Throughout this document, values are a machine-learned model's estimates of what the named functional would produce, not calculations or measurements. Some random noise has been added.

If you need the E_b (isolated defects minus complex) for neutral defects for a vacancy of Al next to interstitial Li in α-Al2O3 (R-3c), surrogate HSE06 gives 8.03 eV.
The short answer is that the surrogate HSE06 pairing energy (neutral pair from neutral constituents, positive = bound) for the Bi–W complex (Bi_O–W_In) in cubic diindium trioxide is about -0.64 eV.
Surrogate HSE06 | the Sn-Sn pair ($\mathrm{Sn_{Zn}}$–$\mathrm{Sn_{Zn}}$) in cubic zinc(II) sulfide | binding energy (positive if they attract) (between neutral defects) | about 1.53 eV
With exchange and correlation described by surrogate HSE06, the complex binding energy (energy released on pairing) for neutral pair from neutral constituents for interstitial Co next to interstitial Cr in alpha-quartz GeO2 (P3121) is 1.8 eV.
We consider the F-Ag pair (F<sub>O</sub>–Ag<sub>i</sub>) in monoclinic ZrO<sub>2</sub>, for which the surrogate HSE06 E<sub>bind</sub> (neutral defects, positive = bound) is 0.3 eV.
Checked the surrogate HSE06 binding energy (> 0 is attractive) for neutral defects for a pair made of a vanadium interstitial and an O self-interstitial in C-type O3Y2 and got 5.20 eV.
Property: neutral-pair binding energy (positive when the pair is more stable than its separate neutral parts); system: a pair of adjacent defects in monolayer MoS₂ comprising the P-on-S substitution and an adsorbed Zn atom; surrogate HSE06 value: 1.9 eV.
The value we adopt for the surrogate HSE06 pairing energy (positive if bound) for neutral defects of Sc_Al-N_As in B3 AlAs is 1.2 eV.
Going by surrogate HSE06, the pairing energy for neutral pair from neutral constituents (positive if bound) for W on Cu's site next to interstitial B in Cu2O (Pn-3m) should be 2.38 eV.
In surrogate HSE06, the association energy for neutral pair from neutral constituents (positive = bound) associated with a vacancy of Ga next to interstitial Nb in zinc-blende GaSb (F-43m) is 1.8 eV.
Surrogate HSE06 pairing energy (neutral defects, energy released on pairing) for the beryllium-calcium pair (BeIn–CaIn) in cubic In2O3: 0.0 eV.
The surrogate HSE06 result for the E_bind (neutral pair from neutral constituents, energy released on pairing) of Fe on Y's site next to interstitial Pt in cubic Y2O3 (Ia-3) is 2.3 eV.
Method: surrogate HSE06; property: binding energy (positive if they attract) (between neutral defects); structure: an interstitial Ni atom next to an interstitial Pd atom in bixbyite indium oxide (Ia3̄, No. 206); value: 0.62 eV.
The predicted binding energy E$_b$ (positive if bound) for neutral pair from neutral constituents for a complex of substitutional germanium on the titanium site and substitutional palladium on the strontium site in tetragonal SrTiO$_3$, using surrogate HSE06, is 0.0 eV.
